Crystal & Method & Remark & Dens. [g cm⁻³] \\
\hline
a-Cu38Ca35Al27 & ML-r²SCAN & a learned potential made the glass & 3.46 \\
non-crystalline Al46Si28Se26 & ML-r2SCAN+rVV10 & a learned potential made the glass & 3.40 \\
a-Co77Hf18Na5 & ML-r²SCAN & a learned potential made the glass & 9.98 \\
non-crystalline 63.7ZnO·24.6WO3·11.7Ga2O3 & ML-r2SCAN+rVV10 & a learned potential made the glass & 5.82 \\
non-crystalline Mg31Si13Se56 & ML-r2SCAN+rVV10 & a learned potential made the glass & 3.60 \\
non-crystalline PO2.109N0.261 & ML-r2SCAN+rVV10 & a learned potential made the glass & 2.60 \\
non-crystalline 25.8Al2O3·49.1ZrO2·25.2TiO2 & ML-r2SCAN+rVV10 & a learned potential made the glass & 4.37 \\
non-crystalline Si0.63Mg0.25B0.12O0.793N0.598 & ML-r2SCAN+rVV10 & a learned potential made the glass & 2.71 \\